Estimated by a model fitted to DFT

We ran ML-DFT-HSE06 on O on Ti's site next to P on Ti's site in tetragonal SrTiO3 (I4/mcm) and found that its binding energy of the complex (O<sub>Ti</sub>′′ + P<sub>Ti</sub><sup>•</sup> ⇌ (O<sub>Ti</sub>-P<sub>Ti</sub>)′, energy cost of separating the pair) is 0.33 eV.
When Be on Al's site next to interstitial Ni in α-Al2O3 (R-3c) is calculated with ML-estimated DFT-HSE06, the binding energy of the complex (Be<sub>Al</sub>′ + Ni<sub>i</sub><sup>×</sup> ⇌ (Be<sub>Al</sub>-Ni<sub>i</sub>)′, energy cost of separating the pair) is 0.57 eV.
When a defect pair of a vanadium interstitial and the gallium vacancy in wurtzite gallium mononitride is calculated with ML-predicted DFT-HSE06, the binding energy of the complex (V<sub>Ga</sub>′′′ + vanadium<sub>i</sub><sup>•</sup> ⇌ (V<sub>Ga</sub>-vanadium<sub>i</sub>)′′, energy cost of separating the pair) is 4.18 eV.
We ran estimated DFT-HSE06 on a defect pair of platinum replacing carbon and germanium replacing silicon in 4H-carborundum and found that its binding energy of the complex (Ge<sub>Si</sub><sup>×</sup> + Pt<sub>C</sub><sup>••••</sup> ⇌ (Ge<sub>Si</sub>-Pt<sub>C</sub>)<sup>••••</sup>, energy cost of separating the pair) is 0.18 eV.
We ran estimated DFT-HSE06 on a defect pair of lithium replacing hafnium and boron replacing hafnium in monoclinic hafnium(IV) oxide and found that its binding energy of the complex (E<sub>F</sub> at the CBM, energy cost of separating the pair) is -0.59 eV.
When a defect pair of tin replacing boron and an arsenic-on-boron antisite in cubic boron monoarsenide is calculated with ML-predicted DFT-HSE06, the binding energy of the complex (As<sub>B</sub><sup>×</sup> + Sn<sub>B</sub><sup>•</sup> ⇌ (As<sub>B</sub>-Sn<sub>B</sub>)<sup>•</sup>, energy cost of separating the pair) is 0.01 eV.
We ran ML-predicted DFT-HSE06 on Ga on B's site next to a vacancy of B in h-BN (P63/mmc) and found that its binding energy of the complex (Ga<sub>B</sub><sup>×</sup> + V<sub>B</sub><sup>×</sup> ⇌ (Ga<sub>B</sub>-V<sub>B</sub>)<sup>×</sup>, energy cost of separating the pair) is 2.2 eV.
When a defect pair of a lithium interstitial and a fluorine interstitial in diamond cubic elemental silicon is calculated with surrogate DFT-HSE06, the binding energy of the complex (neutral defects, energy cost of separating the pair) is 1.57 eV.